Estimated by a model fitted to DFT

Formula; Method; Remark; Result
Cu(100)/SrMoO4(101) stack; ML-r2SCAN+rVV10; this method failed a lab check: work of separation; separation work 0.6 J/m2
VFeSb(110)/CdSnP2(110) stack; ML-r2SCAN+rVV10; -; separation work 2.4 J/m2
LaCuO3(01-12)/Ni(110) stack; ML-r2SCAN+rVV10; -; separation work 3.6 J/m2
Fm-3m Pt(100) on Pm-3m HoTl(110); ML-r2SCAN+rVV10; -; separation work 4.6 J/m2
Fe3C(010)/Ta2AlC(0001) stack; ML-r2SCAN+rVV10; -; separation work 5.1 J/m2
LaSn3(110)/Ta3Al2C(100) stack; ML-r2SCAN+rVV10; -; separation work 2.6 J/m2
YCuS2(100)/HfPdSn(100) stack; ML-r2SCAN+rVV10; -; separation work 1.2 J/m2
Cu3Au(100)/Ho2O2Se(01-11) stack; ML-r2SCAN+rVV10; this method failed a lab check: work of separation; separation work 1.5 J/m2
Pnma CaTiO3(010) on P21/c La2Si2O7(011); ML-r2SCAN+rVV10; -; separation work 1.3 J/m2
Ta2B(001)/NiO(100) stack; ML-r2SCAN+rVV10; this method failed a lab check: work of separation; separation work 2 J/m2
Pbcn Mo2C(101) on Pm-3n Cr3Si(110); ML-r2SCAN+rVV10; -; separation work 5.6 J/m2
PtGe2(110)/Cu2SnTe3(010) stack; ML-r2SCAN+rVV10; -; separation work 0.7 J/m2
P6/mmm MgB2(10-10) on P-3m1 Sc2C(01-11); ML-r2SCAN+rVV10; -; separation work 6.1 J/m2
YPt3(110)/β-Co(100) stack; ML-r2SCAN+rVV10; -; separation work 3.8 J/m2
interface between Sc(0001) and CoSi(001); ML-r2SCAN+rVV10; this method has passed no lab check, and failed one on pairs that react; ideal work of separation (W_sep) 3.9 J/m2
Ba2CaWO6(001)/KPrS2(10-14) stack; ML-r2SCAN+rVV10; -; separation work 1.1 J/m2
Ni3Se2(10-11)/Rb2HgO2(001) stack; ML-r2SCAN+rVV10; this method failed a lab check: work of separation; separation work 0.3 J/m2
Y3TaO7(100)/Zn3Mo2O9(001) stack; ML-r2SCAN+rVV10; -; separation work 1.1 J/m2
interface between TiAl(101) and Ta-terminated tungsten carbide-structured TaN(0001); ML-r2SCAN+rVV10; this method has passed no lab check, and failed one on pairs that react; ideal work of separation (W_sep) 4.7 J/m2
hexagonal GaN(10-10)/Cu2CdSiS4(110) stack; ML-r2SCAN+rVV10; -; separation work 0.8 J/m2
TiSb2(110)/hexagonal Co(0001) stack; ML-r2SCAN+rVV10; -; separation work 2.9 J/m2
AlB2(0001)/Ir2P(111) stack; ML-r2SCAN+rVV10; -; separation work 4.2 J/m2
CuAlS2(101)/V2O5(001) stack; ML-r2SCAN+rVV10; -; separation work 0.5 J/m2
P4/mbm Nb3B2(100) on P-4m2 InGaSb2(001) [zincblende (100)]; ML-r2SCAN+rVV10; this method failed a lab check: work of separation; separation work 2.7 J/m2
Im-3m Li(111) on P-6m2 GaSe(0001); ML-r2SCAN+rVV10; this method failed a lab check: work of separation; separation work 0.6 J/m2
NiAl(110)/Zr5Si3(10-11) stack; ML-r2SCAN+rVV10; -; separation work 2.9 J/m2
cubic CdSe(100)/LaP(100) stack; ML-r2SCAN+rVV10; -; separation work 1.1 J/m2
NiB(111)/BaH2(100) stack; ML-r2SCAN+rVV10; this method failed a lab check: work of separation; separation work 1.7 J/m2
Ta4AlC3(0001)/BaTe(100) stack; ML-r2SCAN+rVV10; this method failed a lab check: work of separation; separation work 1.3 J/m2
interface between Pd(111) and MoSi2(001); ML-r2SCAN+rVV10; this method has passed no lab check, and failed one on pairs that react; ideal work of separation (W_sep) 4.9 J/m2
hexagonal YSi2(10-10)/BaNb4O6(100) stack; ML-r2SCAN+rVV10; -; separation work 3.2 J/m2
Ru5Si3(110)/ZrOS(110) stack; ML-r2SCAN+rVV10; this method failed a lab check: work of separation; separation work 2 J/m2